Estimates, from a fitted model

Figure 3. Structure of Na3O6Rb3S, whose ML-estimated C11 is 59 gigapascals.